Formula, Symmetry, Case, Theory, Remark, Result
Tm6Sc6InNi10Sb, P-4m2, -, ML-r2SCAN, -, unscreened plasma frequency 3.3 eV
SrSn3S4, Pm, Li at the Sr position (LiSr), ML-DD-RSH-CAM, further charges may be stable, (1-/0) level relative to the valence band maximum 0.0 eV
CsWMoO6F, P1, -, ML-r2SCAN+rVV10, -, heat of formation -2.4 eV per atom
ordered GeTe0.75Se0.25S, Cc, -, ML-HSE06, -, clamped-ion dielectric permittivity ε(∞) 6.3
SrMgAg2, Pna21, -, ML-r2SCAN, -, heat of formation -0.2 eV per atom
LiZnAs3O9, P1, -, ML-r2SCAN, -, effective mass of holes 5 mₑ
Ba2CuTeO6, I4/mmm, -, ML-r2SCAN, -, electron effective mass 2.6 mₑ
2L-IAs, -, -, ML-r2SCAN+rVV10, this method failed a lab check, reversible work of separation per unit interface area 0.24 J/m^2
YSb5O12, R-3m, (0001) facet, ML-r2SCAN, -, ionization potential (IP) 6.3 eV
Fm-3m K2Se(110) on Fm-3m SrSe(100), -, -, ML-r2SCAN+rVV10 with HSE06 band edges, -, hole barrier from K2Se into SrSe -0.1 eV
PdAuGa, P-62m, -, ML-r2SCAN, -, rigidity modulus 36 GPa
Cs2Ca7Te8, P-4m2, -, ML-r2SCAN+rVV10, -, rigidity modulus 8 GPa